Estimated by a model fitted to DFT

Calculations on F at an interstitial site next to a Mo atom occupying a Hf lattice site in m-hafnium oxide with ML-estimated HSE06 hybrid DFT yield a complex binding energy (Mo(Hf) (q = -1) + F(i) (q = -1) → (Mo(Hf)–F(i)) (q = -2), isolated defects minus complex) of -0.08 eV.
With surrogate HSE06 hybrid DFT, we obtain for Ge on Si's site next to Ni on C's site in 3C-SiC (F-43m) a complex binding energy (Ge(Si) (q = 0) + Ni(C) (q = 0) → (Ge(Si)–Ni(C)) (q = 0), isolated defects minus complex) of 0.15 eV.
With surrogate HSE06 hybrid DFT, we obtain for a Mo atom occupying a Zn lattice site next to a Mg atom occupying a Zn lattice site in zincite (zinc oxide) a complex binding energy (Fermi level at the valence band maximum, isolated defects minus complex) of -0.1 eV.
With estimated r2SCAN meta-GGA, we obtain for Pd migration by the interstitial mechanism in Sc2O3 (Ia-3) (bixbyite, charge 0) a migration barrier of 0.97 eV.